Learned estimates of DFT results for materials that may not exist.

When the neutral V_O defect in RuZnMg₂O₆ in R3, No. 146 (O-rich) is calculated with ML-r2SCAN meta-GGA, the formation energy is 1.50 eV.
We ran ML-r2SCAN meta-GGA on the neutral V_N defect in YMg₃N₃ in P6₃/mmc, No. 194 (N-rich) and found that its formation energy is 3.80 eV.
When the neutral V_Sr defect in AlCu₂Sr₂ in Immm, No. 71 (Sr-rich) is calculated with ML-r2SCAN meta-GGA, the formation energy is 1.67 eV.
When the neutral V_P defect in Zr₉O₂P₄ in P3̄c1, No. 165 (P-rich) is calculated with ML-r2SCAN meta-GGA, the formation energy is 4.11 eV.
We ran ML-r2SCAN meta-GGA on the neutral V_Sr defect in Sr₃P₆O₆N₈ in P3̄, No. 147 (Sr-rich) and found that its formation energy is 9.26 eV.
We ran ML-r2SCAN meta-GGA on the neutral V_Nb defect in NbCoSi in P312, No. 149 (Nb-rich) and found that its formation energy is 3.84 eV.
We ran ML-r2SCAN meta-GGA on the neutral V_Ba defect in double perovskite MgBa₂TeO₆ (Ba-rich) and found that its formation energy is 10.47 eV.
When a neutral O vacancy in PbSc4Si2O12 in P1 (O-rich) is calculated with ML-r2SCAN meta-GGA, the formation energy is 1.82 eV.
We ran ML-r2SCAN meta-GGA on a neutral Ca vacancy in Li2Ca17Cu10Sn2 in P-43m (Ca-rich) and found that its formation energy is 0.82 eV.
When a neutral Mn vacancy in Mn2Ga6P in P-421m (Mn-rich) is calculated with ML-r2SCAN meta-GGA, the formation energy is 1.22 eV.
When the neutral V_Mo defect in MoIn₂Eu₄ in I4₁/amd, No. 141 (Mo-rich) is calculated with ML-r2SCAN meta-GGA, the formation energy is 0.49 eV.
We ran ML-r2SCAN+rVV10 on the neutral V_P defect in MnPTe₃ in C2/m, No. 12 (P-rich) and found that its formation energy is 1.33 eV.
We ran ML-r2SCAN meta-GGA on a neutral N vacancy in PuSiN in P-3m1 (N-rich) and found that its formation energy is 2.58 eV.
We ran ML-r2SCAN meta-GGA on a neutral F vacancy in RbLiHgF6 in P312 (F-rich) and found that its formation energy is 0.92 eV.
We ran ML-r2SCAN meta-GGA on the neutral V_Si defect in PtLaSi in I4₁md, No. 109 (Si-rich) and found that its formation energy is 2.09 eV.
When the neutral V_O defect in CrInO₂ in R3̄m, No. 166 (O-rich) is calculated with ML-r2SCAN+U, the formation energy is 5.01 eV.